Properties predicted by machine learning for materials that may not exist (not calculations)

With ML-r2SCAN, we obtain for platinum containing dissolved chromium at 700 kelvin a grain-boundary segregation free energy ΔG_seg of 0.07 eV. With ML-r2SCAN, we obtain for aluminum containing dissolved iridium at 400 kelvin a grain-boundary segregation free energy ΔG_seg of -0.63 eV. Calculations on B in Mo at 700 K with ML-r2SCAN yield a grain-boundary segregation free energy ΔG_seg of -2.93 eV. Calculations on aluminum containing dissolved scandium at 700 kelvin with ML-r2SCAN yield a grain-boundary segregation free energy ΔG_seg of -0.37 eV. With ML-r2SCAN, we obtain for copper containing dissolved calcium at 800 kelvin a grain-boundary segregation free energy ΔG_seg of -1.33 eV. With ML-r2SCAN, we obtain for ruthenium containing dissolved magnesium at 600 kelvin a grain-boundary segregation free energy ΔG_seg of -0.58 eV. With ML-r2SCAN, we obtain for ruthenium containing dissolved hafnium at 450 kelvin a grain-boundary segregation free energy ΔG_seg of -0.49 eV. With ML-r2SCAN, we obtain for nickel containing dissolved thallium at 600 kelvin a grain-boundary segregation free energy ΔG_seg of -0.98 eV. Calculations on copper containing dissolved rhenium at 850 kelvin with ML-r2SCAN yield a grain-boundary segregation free energy ΔG_seg of -0.26 eV. Calculations on O in Ni at 450 K with ML-r2SCAN yield a grain-boundary segregation free energy ΔG_seg of -1.33 eV. With ML-r2SCAN, we obtain for Ba in W at 650 K a grain-boundary segregation free energy ΔG_seg of -3.08 eV. Calculations on aluminum containing dissolved tungsten at 450 kelvin with ML-r2SCAN yield a grain-boundary segregation free energy ΔG_seg of -0.36 eV. With ML-r2SCAN, we obtain for rhodium containing dissolved manganese at 650 kelvin a grain-boundary segregation free energy ΔG_seg of -0.13 eV. With ML-r2SCAN, we obtain for silver containing dissolved tin at 650 kelvin a grain-boundary segregation free energy ΔG_seg of -0.14 eV. Calculations on Bi in W at 750 K with ML-r2SCAN yield a grain-boundary segregation free energy ΔG_seg of -2.32 eV. With ML-r2SCAN, we obtain for Ge in an hcp Co matrix (T = 900 K) a grain-boundary segregation free energy ΔG_seg of -0.28 eV. With ML-r2SCAN, we obtain for tantalum containing dissolved manganese at 750 kelvin a grain-boundary segregation free energy ΔG_seg of -0.69 eV. Calculations on rhodium containing dissolved carbon at 600 kelvin with ML-r2SCAN yield a grain-boundary segregation free energy ΔG_seg of -0.75 eV. Calculations on gold containing dissolved bromine at 550 kelvin with ML-r2SCAN yield a grain-boundary segregation free energy ΔG_seg of -0.57 eV. With ML-r2SCAN, we obtain for B in Co at 600 K a grain-boundary segregation free energy ΔG_seg of -1.46 eV. With ML-r2SCAN, we obtain for molybdenum containing dissolved palladium at 500 kelvin a grain-boundary segregation free energy ΔG_seg of -1.19 eV. Calculations on Ti in Cu at 800 K with ML-r2SCAN yield a grain-boundary segregation free energy ΔG_seg of -0.42 eV. With ML-r2SCAN, we obtain for As in Cu at 650 K a grain-boundary segregation free energy ΔG_seg of -0.60 eV. With ML-r2SCAN, we obtain for ruthenium containing dissolved nickel at 550 kelvin a grain-boundary segregation free energy ΔG_seg of -0.38 eV. Calculations on molybdenum containing dissolved strontium at 400 kelvin with ML-r2SCAN yield a grain-boundary segregation free energy ΔG_seg of -2.23 eV. With ML-r2SCAN, we obtain for P in Co at 600 K a grain-boundary segregation free energy ΔG_seg of -0.87 eV. Calculations on cobalt containing dissolved antimony at 400 kelvin with ML-r2SCAN yield a grain-boundary segregation free energy ΔG_seg of -0.70 eV. With ML-r2SCAN, we obtain for ruthenium containing dissolved gallium at 550 kelvin a grain-boundary segregation free energy ΔG_seg of -0.53 eV. With ML-r2SCAN, we obtain for platinum containing dissolved iridium at 700 kelvin a grain-boundary segregation free energy ΔG_seg of 0.05 eV. Calculations on aluminum containing dissolved yttrium at 700 kelvin with ML-r2SCAN yield a grain-boundary segregation free energy ΔG_seg of -0.92 eV. With ML-r2SCAN, we obtain for tantalum containing dissolved nickel at 850 kelvin a grain-boundary segregation free energy ΔG_seg of -1.30 eV. Calculations on copper containing dissolved titanium at 500 kelvin with ML-r2SCAN yield a grain-boundary segregation free energy ΔG_seg of -0.45 eV.